# Machine-learning estimates (not first-principles results)

Formula  Space group  Theory  ε″ (interband, 0.75 eV)
HfNiRh4  Cc  ML-r2SCAN  96
cubic Ca<sub>2</sub>MgRh<sub>3</sub>As<sub>4</sub>  F-43m, cubic  ML-r2SCAN  36.5
Mg2C  P4/mmm  ML-r2SCAN  2.24
orthorhombic ScZnGa<sub>4</sub>  Immm, orthorhombic  ML-r2SCAN  64
rhombohedral Sc<sub>4</sub>ZnIn<sub>2</sub>  R-3m, rhombohedral  ML-r2SCAN  33.9
orthorhombic YPd<sub>2</sub>B<sub>2</sub>C  Imm2, orthorhombic  ML-r2SCAN  18.3
monoclinic Y<sub>4</sub>ZnSeS<sub>2</sub>  P2/m, monoclinic  ML-r2SCAN  31.4
rhombohedral CuCoTe<sub>6</sub>  R-3, rhombohedral  ML-r2SCAN  63
monoclinic La<sub>8</sub>NiZn<sub>2</sub>  C2/m, monoclinic  ML-r2SCAN  67
rhombohedral In<sub>6</sub>RuCu<sub>12</sub>  R-3, rhombohedral  ML-r2SCAN  74
cubic MnCoRhGa  F-43m, cubic  ML-r2SCAN  26.9
cubic TiZnO  Pm-3m, cubic  ML-r2SCAN  37.5
ZrTa2Te6  C2/m  ML-r²SCAN+rVV10  23.0
orthorhombic LiLaMn<sub>3</sub>Ga<sub>4</sub>Cu<sub>8</sub>  Imm2, orthorhombic  ML-r2SCAN  57
BaMgRu  P4/nmm  ML-r2SCAN  30.1
monoclinic LaC<sub>2</sub>Bi  Pm, monoclinic  ML-r2SCAN  10.6
SiMg9Sn2  P4/mmm  ML-r2SCAN  31.0
cubic Ti<sub>6</sub>Rh<sub>7</sub>Al<sub>16</sub>  Fm-3m, cubic  ML-r2SCAN  41.0
tetragonal Y<sub>2</sub>MgNi<sub>3</sub>Ga<sub>4</sub>  P-4m2, tetragonal  ML-r2SCAN  47.3
hexagonal CaSr<sub>2</sub>Al<sub>5</sub>  P6<sub>3</sub>/mmc, hexagonal  ML-r2SCAN  40.8
LaPt8PbB2  P6/mmm  ML-r2SCAN  45.3
Ba2Sr3Ca7  P2/m  ML-r2SCAN  41.1
orthorhombic ZrTa<sub>2</sub>Ir<sub>2</sub>  Cmcm, orthorhombic  ML-r2SCAN  48.1
monoclinic YZrAu  C2/m, monoclinic  ML-r2SCAN  47.0
tetragonal Sc<sub>2</sub>ZrB<sub>2</sub>  P4/mbm, tetragonal  ML-r2SCAN  40.2
Pt8Ga2Te  C2/m  ML-r2SCAN  57
tetragonal F<sub>2</sub>Y<sub>3</sub>  I4/mmm, tetragonal  ML-r2SCAN  14.9
orthorhombic Ti<sub>10</sub>InB<sub>2</sub>As<sub>6</sub>  Cmce, orthorhombic  ML-r2SCAN  41.5
orthorhombic Ni<sub>4</sub>Pt<sub>5</sub>  Immm, orthorhombic  ML-r2SCAN  72
orthorhombic Ti<sub>4</sub>Al<sub>11</sub>Si  Pmmm, orthorhombic  ML-r2SCAN  32.7
La2YMn6B2N5  I4/mmm  ML-r2SCAN  23.4
Y2RuAl3  R-3m  ML-r2SCAN  48.0